Approximate values from a learned model (not first-principles results)

ML-r²SCAN predicts that CsRb3Ge2I3Br9 (Fm-3m) has a shear modulus of 7.4 GPa.